Rough figures, taken from calculations and perturbed at random

Crystal, System, Functional, Remark, Result
β-Ga2O3, complex of an extra Ga atom between lattice sites and S on the O sublattice at nearest-neighbour separation, approximate HSE06, -, binding energy in the neutral charge state 0.52 eV
tetragonal SrTiO3, nearest-neighbour configuration of a single Sc atom replacing Ti and one Sc atom in place of a host Ti atom, approximate HSE06, "sensitive to the host's soft mode; the perfect host can distort, which the reference lacks", binding energy with pair and constituents neutral -0.01 eV